Values estimated by a neural network

## tetragonal BaSr3Sb2O (I4mm)
ML-r²SCAN+rVV10 results
hole effective mass mh*: 0.38 m₀